Estimated by a model fitted to DFT

According to surrogate HSE06, the Nb_Hf–Fe_Hf center in monoclinic hafnium oxide (remark: shallow levels aren't counted) has a transition level ε(2−/3−) measured from the VBM of 4.99 eV. According to surrogate HSE06, Ni on B's site next to Ta on B's site in BN (space group F-43m) (remark: shallow levels aren't counted) has a transition level ε(1−/2−) measured from the VBM of 4.88 eV. At the ML-predicted HSE06 level, Au on C's site next to P on C's site in 3C-SiC (space group F-43m) (remark: shallow levels aren't counted) shows a transition level ε(2+/1+) measured from the VBM of 0.48 eV. At the ML-HSE06 level, the Si_In–O_In center in cubic indium oxide (remark: shallow levels aren't counted) shows a transition level ε(4+/3+) measured from the VBM of 0.04 eV.